Rough figures, taken from calculations and perturbed at random

{"compound": "diamond-cubic Si", "space_group": "Fd3̄m", "system": "Pdᵢ migration, q=0", "method": "approximate r2SCAN", "E_mig for 3D diffusion [eV]": 0.09}
{"compound": "HfZrO4", "space_group": "Pc", "system": "Ga on Hf's site next to La on Hf's site, an ordered alloy", "method": "approximate HSE06", "remark": "some electrons of Ga_Hf(-3) may be the host's own; the host may rearrange around Ga_Hf(-3)", "pairing energy (Fermi level at the conduction band minimum, energy released on pairing) [eV]": -0.5}